Values estimated by a neural network for real and hypothetical materials (not simulated directly):

ML-r²SCAN predicts that HfN2 (hafnium nitride) [I4/mcm] has a density of 11 g cm⁻³.
ML-r²SCAN predicts that LaTePdSn2 [P21/m] has a density of 7.4 g cm⁻³.
ML-r²SCAN predicts that ScAuAg [P-62m] has a density of 10 g cm⁻³.
ML-r²SCAN gives F6 Si1 Zn1 [P-31c] a density of 4.0 g cm⁻³.